Values estimated by a neural network (not simulated directly)

ordered Hg0.5Cd0.5Pd2Te6 in P-1 was studied in ML-r2SCAN+rVV10, where its E_f equals -0.26 eV per atom.

Mn2SnO6 in P-31m was studied in ML-r²SCAN, where its E_f equals -1.91 eV per atom.

Al3LaMg2Sn4Zn2 in Pnc2 was studied in ML-r²SCAN, where its E_f equals -0.17 eV per atom.

Within ML-r²SCAN, AgLu2MoTi4 in P4/mmm is found to have an E_f of 0.03 eV per atom.